crystal & space group & method & remark & result \\
\hline
non-crystalline LaYSiHfOx (La:Y:Si:Hf = 44:20:19:17) & - & ML-r²SCAN & a learned potential made the glass & static dielectric constant 18.9 \\
La₁₂CoNi₆ & Im3̄ & ML-r²SCAN & - & shear modulus 11.0 GPa \\